Pd2Ge (C2/m) | ML-r²SCAN | formation energy: -0.44 eV per atom
La4As4S5 (P-1, no. 2) | ML-r²SCAN | bulk modulus: 60 GPa
HfCd8Sn7As16 (I-4, no. 82), (100) surface | ML-r²SCAN | surface energy: 0.63 J/m²
amorphous Si84Zr16 oxide | ML-r2SCAN with HSE06's shift (remark: a learned potential made the glass; this method failed a lab check) | predicted Tauc gap: 6.11 eV
FeSeF6 (P-1) | ML-HSE | predicted band gap: 3.24 eV
trigonal Ag2F (01-11)/CaFe2O4-type SrY2O4 (001) Schottky contact | ML-r2SCAN+rVV10 with HSE06 band edges (remark: this method failed a lab check) | electron barrier: 2.99 eV
NiTi2V2N3 (Cmcm, no. 63) | ML-r²SCAN | predicted band gap: 0.00 eV
CaGeSiO5 (C2/c, no. 15), Pt-for-Ge substitution, under the most favorable growth conditions for the defect | ML-r2SCAN with HSE06 band edges (remark: further charges may be stable) | formation energy with Fermi level in mid gap: 0.54 eV
Al10Zn3Cu27Si2Au18 (P4/mmm, no. 123) | ML-r²SCAN | plasma frequency: 6.20 eV
ScNi6As4 (P-6m2) | ML-r²SCAN | plasma frequency: 3.14 eV
monoclinic Sr2Ru3O10 (10-1) on a rhombohedral RbErS2 (0001) substrate | ML-r2SCAN+rVV10 (remark: this method failed a lab check) | work of separation: 0.80 J/m²
Ta2Co2AlSb (I-42d, no. 122), Sb monovacancy | ML-r2SCAN with HSE06 band edges (remark: further charges may be stable) | transition level above valence band (+1/0): 0.82 eV